Approximate values from a learned model for known or invented materials (not first-principles results)

[ML-r²SCAN] Ag2PdZr [No. 59]: single-crystal elastic constant C44 = 45.4 GPa
[ML-r²SCAN] La6Mg3Al5Zn12Bi9 [P-4m2]: single-crystal elastic constant C44 = 29.3 GPa
[ML-r²SCAN] Nb2Si5 [No. 127]: single-crystal elastic constant C44 = 117.5 GPa
[ML-r²SCAN] Cu3Ir2Nb3 [No. 155]: single-crystal elastic constant C44 = 76.6 GPa